# Estimates from a network trained on simulations for materials that may not exist (not simulated directly)

Q: What does ML-r2SCAN give for Sr3Zn2In (No. 123)?
A: The N(EF) is 0.597 per eV per atom.

Task: estimate the ML-r2SCAN result for Sc3O (No. 1).
Answer: total magnetic moment per atom 0.001 μ_B/atom

Task: estimate the ML-r²SCAN+rVV10 result for Y6Zn2S (No. 14).
Answer: spin-orbit-corrected cohesive energy E_coh 4.24 eV/atom

Task: estimate the ML-r2SCAN result for SrPb2(BO3)2 (No. 147).
Answer: first-moment Debye temperature 839 K

Task: estimate the ML-r²SCAN+rVV10 result for amorphous Co97H3 at 2.364 g/cm³ (remark: a learned potential made the glass; the potential biases the coordination).
Answer: average coordination number Z 10.1

Q: What does ML-r2SCAN give for Sr2Ag2BaO2Se2 (No. 139)?
A: The electron effective mass including polaronic renormalisation is 0.318 mₑ.

Q: What does ML-r2SCAN give for CdTa2O6 (P-31m) (at 300 K)?
A: The median relaxation time of heat-carrying phonons is 8.7 ps.

Task: estimate the ML-r²SCAN+rVV10 result for indium(III) nitrate (No. 5).
Answer: VB1–VB2 splitting 0.035 eV